Estimates for ideal, clean interfaces

Within ML-r2SCAN+rVV10, C2/m SrBi2O4(100) on Fm-3m SnTe(100) is found to have a W_sep of 0.3 J m-2.
Mo (110) [Im-3m] on top of Ni3Ge (111) [Pm-3m] was studied in ML-r2SCAN+rVV10, where its W_sep equals 4.8 J m-2.
Within ML-r2SCAN+rVV10, SrAg5 (11-21) [P6/mmm] on top of Y2C (10-14) [R-3m] is found to have a W_sep of 1.8 J m-2.
Within ML-r2SCAN+rVV10, P4/mmm MnIr(112) on P63/mmc Ti2GaN(0001) is found to have a W_sep of 4.8 J m-2.
MgAg (100) [Pm-3m] on top of YSb (100) [Fm-3m] was studied in ML-r2SCAN+rVV10, where its W_sep equals 1.2 J m-2.
Within ML-r2SCAN+rVV10, ZnSe (100) [F-43m] on top of KZnF3 (110) [Pm-3m] is found to have a W_sep of 0.5 J m-2.
Mo5Ge3 (101) [I4/mcm] on top of GeO2 (10-10) [P3121] was studied in ML-r2SCAN+rVV10 (remark: this method failed a lab check: work of separation), where its W_sep equals 3.2 J m-2.
Within ML-r2SCAN+rVV10, Na (100) [Im-3m] on top of BaCu2O2 (001) [I41/amd] (remark: this method failed a lab check: work of separation) is found to have a W_sep of 1 J m-2.